Estimates from a network trained on simulations (not simulated directly):

Task: estimate the ML-r²SCAN+rVV10 with HSE06 band edges result for Mg on the Ga site in ordered Ga0.5Al0.5Sb (P-4m2, No. 115) (at the allowed chemical potentials that minimize its formation energy) (remark: further charges may be stable).
Answer: defect formation energy with EF halfway between the VBM and CBM 0.32 eV

Q: What does ML-r²SCAN+rVV10 with HSE06 band edges give for a native Sc interstitial in Sc2O5Te (Aem2, No. 39) (at the allowed chemical potentials that minimize its formation energy) (remark: further charges may be stable)?
A: The defect formation energy with EF halfway between the VBM and CBM is 4.04 eV.

Task: estimate the ML-r²SCAN with HSE06 band edges result for Tb on the Hg site in HgNa6F8 (Fm-3m, No. 225) (at the allowed chemical potentials that minimize its formation energy) (remark: further charges may be stable).
Answer: defect formation energy with EF halfway between the VBM and CBM 0.41 eV

Task: estimate the ML-r²SCAN with HSE06 band edges result for F on the Se site in Be7CdSe8 (F-43m, No. 216) (at the allowed chemical potentials that minimize its formation energy) (remark: further charges may be stable).
Answer: defect formation energy with EF halfway between the VBM and CBM 1.89 eV

Q: What does ML-r²SCAN+rVV10 with HSE06 band edges give for Zr on the Sm site in ThHoSmS5 (Immm, No. 71) (at the allowed chemical potentials that minimize its formation energy) (remark: further charges may be stable)?
A: The defect formation energy with EF halfway between the VBM and CBM is -0.15 eV.

Q: What does ML-r²SCAN with HSE06 band edges give for a Si-site vacancy in Hf2Na4Si3O12 (R-3c, No. 167) (at the allowed chemical potentials that minimize its formation energy) (remark: further charges may be stable)?
A: The defect formation energy with EF halfway between the VBM and CBM is 4.57 eV.

Task: estimate the ML model of the study of a defect (r²SCAN, against HSE06's band edges, with one trapped carrier's self-interaction removed) result for a H interstitial defect in PaSbO5 (C2/c, No. 15) (remark: further charges may be stable).
Answer: formation energy of the defect with the Fermi level at mid-gap, under growth conditions that favour it 0.07 eV

Task: estimate the ML-r²SCAN with HSE06 band edges result for O vacancy in Cd2V2O7 (C2/m) (in the growth that favours it most) (remark: further charges may be stable).
Answer: defect formation energy with EF halfway between the VBM and CBM -0.26 eV

Task: estimate the ML-r²SCAN+rVV10 with HSE06 band edges result for Ag on the Be site in AgYBeSe3 (Cmcm, No. 63) (at the allowed chemical potentials that minimize its formation energy) (remark: further charges may be stable).
Answer: defect formation energy with EF halfway between the VBM and CBM -0.26 eV

Task: estimate the ML-r²SCAN with HSE06 band edges result for Al on the Zr site in Zr2Al2O7 (C2/c, No. 15) (at the allowed chemical potentials that minimize its formation energy) (remark: further charges may be stable).
Answer: defect formation energy with EF halfway between the VBM and CBM 0.84 eV

Q: What does ML-r²SCAN with HSE06 band edges give for Fe on the Al site in Al2Si2O7 (C2/c, No. 15) (at the allowed chemical potentials that minimize its formation energy) (remark: further charges may be stable)?
A: The defect formation energy with EF halfway between the VBM and CBM is 0.48 eV.

Q: What does ML-r²SCAN with HSE06 band edges give for Ge on the As site in CdAs3P (Ima2, No. 46) (at the allowed chemical potentials that minimize its formation energy) (remark: further charges may be stable)?
A: The defect formation energy with EF halfway between the VBM and CBM is 0.58 eV.

Task: estimate the ML-r²SCAN with HSE06 band edges result for Cu on the K site in Cu2K4Te2S (P-1, No. 2) (at the allowed chemical potentials that minimize its formation energy) (remark: further charges may be stable).
Answer: defect formation energy with EF halfway between the VBM and CBM 1.04 eV

Q: What does an ML model of the study of a defect (r²SCAN, against HSE06's band edges) give for Rh on Ge's site in BeGeAsP (Cc) (remark: further charges may be stable)?
A: The formation energy of the defect with the Fermi level at mid-gap, under growth conditions that favour it is 2.25 eV.

Q: What does ML-r²SCAN+rVV10 with HSE06 band edges give for a K-site vacancy in TlKTeSe4 (P-31m, No. 162) (at the allowed chemical potentials that minimize its formation energy) (remark: further charges may be stable)?
A: The defect formation energy with EF halfway between the VBM and CBM is 0.37 eV.

Task: estimate the ML-r²SCAN+rVV10 with HSE06 band edges result for Se on the As site in arsenic telluride (C2/m, No. 12) (at the allowed chemical potentials that minimize its formation energy) (remark: further charges may be stable).
Answer: defect formation energy with EF halfway between the VBM and CBM 0.81 eV

Q: What does an ML model of the study of a defect (r²SCAN, against HSE06's band edges) give for B on the Si site in ordered Cd0.5Zn0.5SiAs2 (I-4, No. 82) (remark: further charges may be stable)?
A: The formation energy of the defect with the Fermi level at mid-gap, under growth conditions that favour it is 0.88 eV.

Task: estimate the ML-r²SCAN with HSE06 band edges result for N on the Se site in stannite-type InZn2CuSe4 (at the allowed chemical potentials that minimize its formation energy) (remark: further charges may be stable).
Answer: defect formation energy with EF halfway between the VBM and CBM 2.63 eV

Q: What does an ML model of the study of a defect (r²SCAN, against HSE06's band edges) give for a K interstitial defect in beryllium silicon nitride (P41212, No. 92) (remark: further charges may be stable)?
A: The formation energy of the defect with the Fermi level at mid-gap, under growth conditions that favour it is 8.67 eV.

Q: What does ML-r²SCAN with HSE06 band edges give for Ba on the Sr site in ordered Ba1.5Sr0.5ZnMoO6 (R3m, No. 160) (at the allowed chemical potentials that minimize its formation energy) (remark: further charges may be stable)?
A: The defect formation energy with EF halfway between the VBM and CBM is 0.09 eV.

Task: estimate the ML model of the study of a defect (r²SCAN, against HSE06's band edges, with one trapped carrier's self-interaction removed) result for interstitial Mg in Zn2MgO3 (P-3m1) (remark: further charges may be stable).
Answer: formation energy of the defect with the Fermi level at mid-gap, under growth conditions that favour it 3.44 eV

Task: estimate the ML-r²SCAN with HSE06 band edges result for Te on the As site in BiIr2Ti2As (Pm, No. 6) (at the allowed chemical potentials that minimize its formation energy) (remark: further charges may be stable).
Answer: defect formation energy with EF halfway between the VBM and CBM 0.15 eV

Task: estimate the ML-r²SCAN with HSE06 band edges result for Se on the S site in ordered Mg0.8Cd0.2S (I-4m2, No. 119) (at the allowed chemical potentials that minimize its formation energy) (remark: further charges may be stable).
Answer: defect formation energy with EF halfway between the VBM and CBM 0.16 eV

Task: estimate the ML-r²SCAN with HSE06 band edges result for interstitial Na in LuBiO3 (C2/c) (in the growth that favours it most) (remark: further charges may be stable).
Answer: defect formation energy with EF halfway between the VBM and CBM 1.40 eV

Q: What does ML-r²SCAN with HSE06 band edges give for Y vacancy in Y2TiO7 (C2/m) (in the growth that favours it most) (remark: further charges may be stable)?
A: The defect formation energy with EF halfway between the VBM and CBM is 2.22 eV.

Q: What does ML-r²SCAN+rVV10 with HSE06 band edges give for N on the P site in ordered InAs0.25P0.75 (P-43m, No. 215) (at the allowed chemical potentials that minimize its formation energy) (remark: further charges may be stable)?
A: The defect formation energy with EF halfway between the VBM and CBM is 1.57 eV.

Task: estimate the ML model of the study of a defect (r²SCAN, against HSE06's band edges) result for Pm on the Ag site in CdAg2SiS4 (I-42m, No. 121) (remark: further charges may be stable).
Answer: formation energy of the defect with the Fermi level at mid-gap, under growth conditions that favour it 2.20 eV

Task: estimate the ML-r²SCAN with HSE06 band edges result for S on the P site in aluminum phosphate (Cm, No. 8) (at the allowed chemical potentials that minimize its formation energy) (remark: further charges may be stable).
Answer: defect formation energy with EF halfway between the VBM and CBM 1.95 eV

Task: estimate the ML model of the study of a defect (r²SCAN+rVV10, against HSE06's band edges, with one trapped carrier's self-interaction removed) result for N on the P site in ordered MgSnSb0.5P1.5 (C2, No. 5) (remark: further charges may be stable).
Answer: formation energy of the defect with the Fermi level at mid-gap, under growth conditions that favour it 1.72 eV

Task: estimate the ML-r²SCAN with HSE06 band edges result for P on the As site in PtSi3As2 (P1, No. 1) (at the allowed chemical potentials that minimize its formation energy) (remark: further charges may be stable).
Answer: defect formation energy with EF halfway between the VBM and CBM 0.03 eV

Q: What does ML-r²SCAN with HSE06 band edges give for Tb on the S site in barium copper sulfur fluoride (P4/nmm, No. 129) (at the allowed chemical potentials that minimize its formation energy) (remark: further charges may be stable)?
A: The defect formation energy with EF halfway between the VBM and CBM is 5.21 eV.

Task: estimate the ML-r²SCAN+rVV10 with HSE06 band edges result for Cl on Na's site in NaLiCaCl4 (Imma) (in the growth that favours it most) (remark: further charges may be stable).
Answer: defect formation energy with EF halfway between the VBM and CBM 1.29 eV